{"formula": "Fe6Rh7Ga", "sg": "R-3", "xc": "ML-DFT (r2SCAN)", "states at the Fermi level [per eV per atom]": 0.590}
{"formula": "Rh2Bi2Si", "sg": "P-3m1", "xc": "ML-DFT (r2SCAN)", "states at the Fermi level [per eV per atom]": 0.462}
{"formula": "YRu2Al2B", "sg": "P4/mmm", "xc": "ML-DFT (r2SCAN)", "states at the Fermi level [per eV per atom]": 0.348}
{"formula": "PtNiGa", "sg": "Pnma", "xc": "ML-DFT (r2SCAN)", "states at the Fermi level [per eV per atom]": 0.482}
{"formula": "La7Fe2Ge3", "sg": "Cmmm", "xc": "ML-DFT (r2SCAN)", "states at the Fermi level [per eV per atom]": 0.565}
{"formula": "SrCu2GaS4", "sg": "P-31m", "xc": "ML-DFT (r2SCAN)", "states at the Fermi level [per eV per atom]": 0.434}
{"formula": "MgRhAu6", "sg": "P4/mmm", "xc": "ML-DFT (r2SCAN)", "states at the Fermi level [per eV per atom]": 0.441}
{"formula": "Zn2Fe6As6Rh", "sg": "Cmcm", "xc": "ML-DFT (r2SCAN)", "states at the Fermi level [per eV per atom]": 0.369}